Estimated by a model fitted to DFT

Q: What does ML-predicted r2SCAN+rVV10 give for ScSe(100) deposited on PtIn2(111)?
A: The W_sep is 1.1 J m-2.

Task: estimate the ML-predicted r2SCAN+rVV10 result for F-43m LiAlSi(100) on F-43m InP(100).
Answer: W_sep 3.3 J m-2

Task: estimate the ML-predicted r2SCAN+rVV10 result for Fm-3m Rh(111) on I4/mmm CaO2(001) (remark: this method failed a lab check: work of separation).
Answer: W_sep 3.8 J m-2

Task: estimate the ML-predicted r2SCAN+rVV10 result for Fe3Al2Si4(021) deposited on Yb(100).
Answer: W_sep 2.5 J m-2

Q: What does ML-predicted r2SCAN+rVV10 give for Be(0001) on Sn-ended CaSnO3(010) (orthorhombic perovskite structure) (remark: this method failed a lab check: a work of adhesion's change between two substrates)?
A: The W_sep is 2.3 J m-2.

Task: estimate the ML-predicted r2SCAN+rVV10 result for SrPd2(100) deposited on ZnGeP2(110) (remark: this method failed a lab check: work of separation).
Answer: W_sep 2 J m-2

Task: estimate the ML-predicted r2SCAN+rVV10 result for Cu3Sn(100) deposited on monoclinic MoO2(10-1).
Answer: W_sep 1.1 J m-2

Task: estimate the ML-predicted r2SCAN+rVV10 result for Ti3AlN(110) deposited on V8N(110).
Answer: W_sep 5 J m-2

Q: What does ML-predicted r2SCAN+rVV10 give for ZrSi(001) deposited on K(111)?
A: The W_sep is 0.7 J m-2.

Q: What does ML-predicted r2SCAN+rVV10 give for Ag2F(01-11) deposited on hexagonal Co(0001)?
A: The W_sep is 2 J m-2.

Q: What does ML-predicted r2SCAN+rVV10 give for Ho(10-11) deposited on Ir4Si5(100)?
A: The W_sep is 3.8 J m-2.

Q: What does ML-predicted r2SCAN+rVV10 give for CaTi2O4(001) deposited on InPS4(100) (remark: this method failed a lab check: work of separation)?
A: The W_sep is 1.9 J m-2.

Task: estimate the ML-predicted r2SCAN+rVV10 result for TiB(001) deposited on HgCdO2(010) (remark: this method failed a lab check: work of separation).
Answer: W_sep 4.4 J m-2

Q: What does ML-predicted r2SCAN+rVV10 give for SiTe2(0001) deposited on CaIr2P2(0001) (remark: this method failed a lab check: work of separation)?
A: The W_sep is 1.3 J m-2.

Q: What does ML-predicted r2SCAN+rVV10 give for Zn(0001) deposited on PtGe2(010)?
A: The W_sep is 1.5 J m-2.

Task: estimate the ML-predicted r2SCAN+rVV10 result for Ta(100) deposited on CaGa2As2(11-20) (remark: this method failed a lab check: work of separation).
Answer: W_sep 2.6 J m-2

Task: estimate the ML-predicted r2SCAN+rVV10 result for HfC(100) deposited on K3OI(100) (remark: this method failed a lab check: work of separation).
Answer: W_sep 1 J m-2

Q: What does ML-predicted r2SCAN+rVV10 give for TiGa3(001) deposited on GeSe(001) (remark: this method failed a lab check: work of separation)?
A: The W_sep is 1.3 J m-2.

Task: estimate the ML-predicted r2SCAN+rVV10 result for Y2BiO2(103) deposited on Mo(111).
Answer: W_sep 2.1 J m-2

Task: estimate the ML-predicted r2SCAN+rVV10 result for VNi3(101) deposited on InAs(110) (remark: this method failed a lab check: work of separation).
Answer: W_sep 3.1 J m-2

Task: estimate the ML-predicted r2SCAN+rVV10 result for PtSi(011) deposited on Cu(100).
Answer: W_sep 2.7 J m-2

Q: What does ML-predicted r2SCAN+rVV10 give for ZrW2(110) deposited on BeTe(110) (remark: this method failed a lab check: work of separation)?
A: The W_sep is 2.6 J m-2.

Task: estimate the ML-predicted r2SCAN+rVV10 result for PtGe(001) deposited on Ba2HfS4(001) (remark: this method failed a lab check: work of separation).
Answer: W_sep 0.8 J m-2

Q: What does ML-predicted r2SCAN+rVV10 give for I-4 Zr3Te(110) on Pm-3m TiRe(100)?
A: The W_sep is 5.4 J m-2.